Q: What does ML-r2SCAN+rVV10 give for LiCs5As2 in R-3m?
A: The predicted Eg (direct) is 0.8 eV.